Estimated by a model fitted to DFT

R-3m Sr2NBr(10-14) on P-3m1 SrMg2Sb2(0001) / surrogate r2SCAN+rVV10 / work of separation 1.04 J/m²
R-3m NiCl2(0001) covered by Fm-3m Rb2S(111) / surrogate r2SCAN+rVV10 / work of separation 0.24 J/m²
Pm-3m BaSnO3(110) covered by P6222 TaGe2(10-10) / surrogate r2SCAN+rVV10 (remark: this method failed a lab check: work of separation) / work of separation 2.46 J/m²
I4/mmm K2MgH4(001) covered by Fm-3m Ag(111) / surrogate r2SCAN+rVV10 (remark: this method failed a lab check: work of separation) / work of separation 0.5 J/m²
Fm-3m LiF(100) covered by P63/mmc CrSb(0001) / surrogate r2SCAN+rVV10 (remark: this method failed a lab check: work of separation) / work of separation 0.65 J/m²
Pm-3m YMg(100) covered by Pnma Fe3C(010) / surrogate r2SCAN+rVV10 / work of separation 2.61 J/m²
Im-3m Cr(110) covered by Pm-3m LaPb3(110) / surrogate r2SCAN+rVV10 / work of separation 2.13 J/m²
I4/mcm V5Si3(110) covered by Fm-3m HfC(100) / surrogate r2SCAN+rVV10 / work of separation 3.89 J/m²
Pa-3 CuS2(110) covered by Pm-3m HfRu(110) / surrogate r2SCAN+rVV10 / work of separation 3.61 J/m²
Fm-3m NaCl(110) covered by Fm-3m NbC(100) / surrogate r2SCAN+rVV10 (remark: this method failed a lab check: work of separation) / work of separation 0.41 J/m²
Co(0001)/MgB-ended MgB2(10−14) (aluminium diboride structure) interface / surrogate r2SCAN+rVV10 (remark: this method has passed no lab check, and failed one on pairs that react) / work of separation 3.16 J/m²
Im-3m Na(110) covered by Pm-3m HfIr3(111) / surrogate r2SCAN+rVV10 / work of separation 1.65 J/m²
Fm-3m K2S(111) on Fm-3m Na2S(110) / surrogate r2SCAN+rVV10 / work of separation 0.38 J/m²
Pm-3m Ni3Si(100) covered by I4/mcm W5Si3(100) / surrogate r2SCAN+rVV10 / work of separation 4.24 J/m²
Pm-3m TbMg(111) on F-43m BeS(110) / surrogate r2SCAN+rVV10 (remark: this method failed a lab check: work of separation) / work of separation 1.26 J/m²
I4/mcm W5Si3(110) covered by P6222 NbGe2(10-10) / surrogate r2SCAN+rVV10 / work of separation 3.5 J/m²
Immm Na2PtO2(001) covered by Fd-3m ZnAl2O4(110) / surrogate r2SCAN+rVV10 / work of separation 1.49 J/m²
P-4m2 AlInAs2(100) [zincblende (110)] covered by Fddd RuGa2(001) / surrogate r2SCAN+rVV10 / work of separation 1.75 J/m²
P6/mmm MgB2(10-11) covered by P63/mmc NiAs(10-10) / surrogate r2SCAN+rVV10 / work of separation 1.8 J/m²
R-3m Bi4Te3(10-14) covered by Pmmn TaNi3(100) / surrogate r2SCAN+rVV10 (remark: this method failed a lab check: work of separation) / work of separation 2.39 J/m²
R-3m NaHoS2(10-11) covered by P63/mmc RhTe(10-11) / surrogate r2SCAN+rVV10 (remark: this method failed a lab check: work of separation) / work of separation 1.1 J/m²
Pna21 ZnSiN2(100) covered by P6/mmm CoSn(10-10) / surrogate r2SCAN+rVV10 (remark: this method failed a lab check: work of separation) / work of separation 2.01 J/m²
Pm-3m LaPb3(110) covered by Pm-3m YAg(110) / surrogate r2SCAN+rVV10 / work of separation 2.12 J/m²
Fm-3m VH2(110) on Cmcm VB(010) / surrogate r2SCAN+rVV10 / work of separation 5.16 J/m²